Learned estimates of DFT results for real and hypothetical materials (not calculations)

| Crystal | Symmetry | Method | Shear modulus [GPa] |
|---|---|---|---|
| CaYCuS3 | P21/m | ML-r2SCAN | 33 |